Estimated by a model fitted to DFT

We ran ML-r²SCAN+rVV10 on Os(10-11) grown on BaCu2Se2(001) (remark: this method failed a lab check: work of separation) and found that its work per unit area to separate the interface into two free surfaces is 3.06 J m-2. When V3B2(110) grown on LaSF(101) is calculated with ML-r²SCAN+rVV10 (remark: this method failed a lab check: work of separation), the work per unit area to separate the interface into two free surfaces is 2.09 J m-2. When NdN(100) grown on NaI(100) is calculated with ML-r²SCAN+rVV10, the work per unit area to separate the interface into two free surfaces is 0.36 J m-2. When SnSe(100) [Pnma] grown on LiC(011) is calculated with ML-r²SCAN+rVV10, the work per unit area to separate the interface into two free surfaces is 0.39 J m-2. When Ca(111) grown on ZrNi3(0001) is calculated with ML-r²SCAN+rVV10, the work per unit area to separate the interface into two free surfaces is 2.42 J m-2. We ran ML-r²SCAN+rVV10 on the interface between Li(110) and YF3(001) (β-YF3 type) (remark: this method failed a lab check: a work of adhesion's change between two substrates) and found that its reversible work per unit area to separate the interface into two free surfaces is 1.18 J m-2. We ran ML-r²SCAN+rVV10 on Cu2HgSiTe4(110) grown on NbFeSb(110) and found that its work per unit area to separate the interface into two free surfaces is 1.88 J m-2. When Pm-3m SmRh(110) on Pnma ScAlO3(110) is calculated with ML-r²SCAN+rVV10 (remark: this method failed a lab check: work of separation), the work per unit area to separate the interface into two free surfaces is 1.99 J m-2.